Estimates for ideal, clean interfaces

P4/nmm Ta2Se (001) on Pm-3n tungsten (100) was studied in ML-predicted r2SCAN+rVV10, where its work of separation equals 1.62 J/m². Within ML-predicted r2SCAN+rVV10, Cmcm zirconium monosilicide (001) on Pbcn ditungsten carbide (010) is found to have a work of separation of 4.34 J/m². Within ML-predicted r2SCAN+rVV10, Pm-3m TbMg (100) on Pbam Ru5Si3 (110) is found to have a work of separation of 3.92 J/m². P63/mcm Zr5Si3 (10-10) on Fm-3m yttrium monoselenide (100) was studied in ML-predicted r2SCAN+rVV10, where its work of separation equals 1.96 J/m². the lithium (110)–zirconium monosilicide (111) interface was studied in ML-predicted r2SCAN+rVV10 (remark: this method has passed no lab check, and failed one on pairs that react), where its work of separation equals 1.89 J/m². Within ML-predicted r2SCAN+rVV10, P6/mmm ThNi2(0001) on P63/mmc Ta2GaC(0001) is found to have a work of separation of 5.21 J/m². Within ML-predicted r2SCAN+rVV10, the nickel (111)–tantalum disilicide (11−21) interface (remark: this method has passed no lab check, and failed one on pairs that react) is found to have a work of separation of 4.46 J/m². Fm-3m Co2MnAl (110) on R-3 calcium stannate (10-14) was studied in ML-predicted r2SCAN+rVV10 (remark: this method failed a lab check: work of separation), where its work of separation equals 2.07 J/m². Within ML-predicted r2SCAN+rVV10, the gold (001)–C49-structured titanium disilicide (111) interface (remark: this method has passed no lab check, and failed one on pairs that react) is found to have a work of separation of 2.25 J/m². Within ML-predicted r2SCAN+rVV10, Fm-3m Ag(100) on C2/m Sr2Ru3O10(10-1) is found to have a work of separation of 1.42 J/m². R-3c calcium carbonate (10-11) on R-3c sodium nitrate (10-11) was studied in ML-predicted r2SCAN+rVV10, where its work of separation equals 0.93 J/m². Pmmn Cu3Al(100) on C2/m Nb2Se(100) was studied in ML-predicted r2SCAN+rVV10, where its work of separation equals 2.14 J/m². P42/mnm MgH2(100) on P42/mnm TiO2(110) was studied in ML-predicted r2SCAN+rVV10, where its work of separation equals 1.09 J/m². Pm-3m CsCl(110) on R-3m KYS2(10-14) was studied in ML-predicted r2SCAN+rVV10, where its work of separation equals 0.39 J/m². P63/mmc thallium (0001) on R-3c aluminum fluoride (0001) was studied in ML-predicted r2SCAN+rVV10 (remark: this method failed a lab check: work of separation), where its work of separation equals 0.33 J/m². R-3m antimony (0001) on Im-3m molybdenum (111) was studied in ML-predicted r2SCAN+rVV10, where its work of separation equals 2.81 J/m². Within ML-predicted r2SCAN+rVV10, Im-3m Nb(100) on Fddd RuAl2(001) (remark: this method failed a lab check: work of separation) is found to have a work of separation of 3.42 J/m². Within ML-predicted r2SCAN+rVV10, Pm-3m RuAl(100) on Fm-3m PbSe(110) (remark: this method failed a lab check: work of separation) is found to have a work of separation of 2.56 J/m². Within ML-predicted r2SCAN+rVV10, P41212 Ti5Si4 (001) on Pm-3m potassium zinc fluoride (100) (remark: this method failed a lab check: work of separation) is found to have a work of separation of 1.87 J/m². Pnma Ru2Si(100) on Pm-3m ScF3(110) was studied in ML-predicted r2SCAN+rVV10 (remark: this method failed a lab check: work of separation), where its work of separation equals 0.61 J/m². Fd-3m iron(II,III) oxide (100) on I-42d magnesium germanium phosphide (001) was studied in ML-predicted r2SCAN+rVV10 (remark: this method failed a lab check: work of separation), where its work of separation equals 1.33 J/m². Pm-3m Pd3Sn (111) on Im-3m sodium (100) was studied in ML-predicted r2SCAN+rVV10, where its work of separation equals 1.35 J/m². Within ML-predicted r2SCAN+rVV10, the tantalum (110)–Al2SiO5 (101) interface (remark: this method failed a lab check: a work of adhesion's change between two substrates) is found to have a work of separation of 1.57 J/m². Within ML-predicted r2SCAN+rVV10, I4/mcm Ta2Ni (101) on Fm-3m hafnium carbide (100) is found to have a work of separation of 3.46 J/m². Ia-3 In2O3(110) on Pnma ScAlO3(001) was studied in ML-predicted r2SCAN+rVV10, where its work of separation equals 2 J/m². Pm-3n trimolybdenum silicide (110) on Ia-3 silver hexafluoroantimonate (110) was studied in ML-predicted r2SCAN+rVV10 (remark: this method failed a lab check: work of separation), where its work of separation equals 3.23 J/m². Within ML-predicted r2SCAN+rVV10, Fm-3m terbium nitride (100) on F-43m zinc sulfide (100) is found to have a work of separation of 1.12 J/m². P63/mmc LiNbO2(0001) on R-3m BaTiF6(01-12) was studied in ML-predicted r2SCAN+rVV10, where its work of separation equals 0.71 J/m². Pnma titanium monosilicide (210) on P4/mmm CoPt (001) was studied in ML-predicted r2SCAN+rVV10, where its work of separation equals 4.13 J/m². Within ML-predicted r2SCAN+rVV10, Ibam silicon disulfide (110) on Fm-3m barium oxide (100) is found to have a work of separation of 0.23 J/m². P63/mmc AuSn (0001) on Pnma SrCaSn (001) was studied in ML-predicted r2SCAN+rVV10 (remark: this method failed a lab check: work of separation), where its work of separation equals 2.02 J/m². P42/nmc hafnium oxide (100) on P-3m1 tin disulfide (0001) was studied in ML-predicted r2SCAN+rVV10, where its work of separation equals 0.48 J/m².